Rough figures, taken from calculations and perturbed at random

* SnO2 (P42/mnm), vanadium migration by the interstitial mechanism, rutile, charge +4, unpaired electrons: 1: approximate r2SCAN meta-GGA E_mig along [0 0 1] 0.2 eV
* hexagonal boron nitride, copper diffusing interstitially, neutral, unpaired electrons: 1: approximate r2SCAN meta-GGA migration energy in the (0 0 1) plane 0.07 eV
* zinc blende aluminum arsenide, carbon–hydrogen complex (C(As)–H(i)): approximate HSE06 hybrid DFT E_bind (EF = Ev + Eg/2, positive means attraction) 1.56 eV
* ferroelectric orthorhombic hafnia, silicon–zirconium complex (Si(Hf)–Zr(Hf)): approximate HSE06 hybrid DFT E_bind (neutral pair from neutral constituents, positive means attraction) 0.59 eV
* wurtzite gallium(III) nitride, carbon–vacancy complex (C(Ga)–V(Ga)): approximate HSE06 hybrid DFT acceptor level (0/−1) above Ev 1.8 eV
* zinc blende indium(III) phosphide (F-43m, #216), cadmium–vacancy complex (Cd(In)–V(P)): approximate HSE06 hybrid DFT E_bind (n-type limit, EF = Ec, positive means attraction) 0.52 eV
* anatase TiO2 (I41/amd), Mg on Ti's site next to N on O's site: approximate HSE06 hybrid DFT E_bind (Mg(Ti)^-2 + N(O)^+2 → (Mg(Ti)–N(O))^0, positive means attraction) 0.72 eV
* rutile GeO2 (P42/mnm), As on Ge's site next to N on O's site: approximate HSE06 hybrid DFT E_bind (As(Ge)^+1 + N(O)^0 → (As(Ge)–N(O))^+1, positive means attraction) 0.59 eV